1. CdRbCl2F (I-4m2, No. 119): ML-r²SCAN+rVV10 hole effective mass 2.17 m0
2. AlCsPoO4 (I-4, No. 82): ML-r²SCAN+rVV10 hole effective mass 7.9 m0
3. GeSi2Te6 (C2/c, No. 15): ML-DFT (r2SCAN) hole effective mass 0.66 m0
4. SnSr3O4 (Cm, No. 8): ML-r²SCAN+rVV10, averaged at 300 K average hole effective mass 0.98 m0
5. CoNa4O4 (P-1, No. 2): ML-r²SCAN+U hole effective mass 14.9 m0
6. NaAuBr4O12 (P2_1/c, No. 14): ML-DFT (r2SCAN) hole effective mass 13.6 m0
7. RhCdCsF6 (Imma, No. 74): ML-DFT (r2SCAN) hole effective mass 4.6 m0
8. titanyl sulfate (P2_12_12_1, No. 19): ML-DFT (r2SCAN) hole effective mass 4.5 m0
9. GaMg2NaO4 (Cc, No. 9): ML-DFT (r2SCAN) hole effective mass 4.9 m0
10. Ag2Ga2S3O3 (Fdd2, No. 43): ML-r²SCAN+rVV10 hole effective mass 1.51 m0
11. Mg3K3B3Te2SeO18 (P-1, No. 2): ML-DFT (r2SCAN) hole effective mass 12.3 m0
12. SrBF4Br (I2_12_12_1, No. 24): ML-DFT (r2SCAN) hole effective mass 2.40 m0
13. potassium oxalate (Pbam, No. 55): ML-r²SCAN+rVV10, without spin-orbit coupling, averaged at 300 K, over all directions average hole effective mass 4.0 m0
14. Mg2NiAsPO8 (P21): ML-DFT (r2SCAN) hole effective mass 14.7 m0
15. SnZnSiO5 (P1, No. 1): ML-r²SCAN+rVV10 hole effective mass 4.3 m0
16. CsCu2H3 (Cmcm): ML-DFT (r2SCAN) hole effective mass 1.36 m0